compound; space group; case; method; remark; result
CdNa2I6; P-31m, no. 162; (0001) slab; ML-r2SCAN meta-GGA; -; surface energy 0.03 J/m2
SrGeAs2; I-42d, no. 122; -; ML-HSE06+D3; -; formation energy -0.64 eV/atom
interface of InAlSb (In content 18.75%) with InAlAs (In content 81.25%) on a (001) Si0.375Ge0.625 substrate; -; -; ML-HSE06 + SOC; this method failed a lab check; electron barrier from the first layer into the second -0.22 eV
BiCaInY4; Cmcm, no. 63; -; ML-r2SCAN meta-GGA; -; estimated band gap 0.00 eV
Tl(0001)/ML HfSe2; -; -; ML-r2SCAN+rVV10; -; unrelaxed work of separation 0.55 J/m²
film of HfMn on a-SiO2; -; -; ML-r2SCAN meta-GGA; "a learned potential made the glass; this method failed a lab check"; effective work function 3.67 eV
amorphous Ge5Si7Se57Te31; -; -; ML-r2SCAN+rVV10; a learned potential made the glass; density 4.61 g/cm³
amorphous 45.7SiO2–40WO3–14.3P2O5 (mol%); -; -; ML-r2SCAN+rVV10; a learned potential made the glass; density 3.65 g/cm³
ZnHf2; I4/mmm, no. 139; (110) slab; ML-r2SCAN meta-GGA; -; work function 4.28 eV
Cr2AlC(0001) [P63/mmc] contact to YF3(010) [Pnma]; -; -; ML-r2SCAN+rVV10 with HSE06 band edges; this method failed a lab check; electron barrier 3.21 eV
AlLuO3; R-3c, no. 167; -; ML-r2SCAN, quasi-harmonic to first order; -; mean linear thermal expansion at 300 K by r2SCAN 7.4 10⁻⁶/K
HfInAgS4; Imma, no. 74; fluorine incorporated on the sulfur sublattice; ML-r2SCAN+rVV10 with HSE06 band edges; further charges may be stable; transition level above valence band (+1/0) 1.50 eV
Ti3Fe; Pm-3m, no. 221; (111) slab; ML-r2SCAN meta-GGA; -; work function 4.21 eV
TiMg2O4; Fd-3m, no. 227; -; ML-HSE06 hybrid DFT; -; electronic permittivity 3.38
Nb6La2N11; Pnnm, no. 58; -; ML-r2SCAN meta-GGA; -; phonon-limited resistivity at 300 K 221 μΩ cm
BiLuO4; C2/c, no. 15; (010) slab, from the bulk band edges; ML-HSE06 hybrid DFT; -; ionization energy 8.76 eV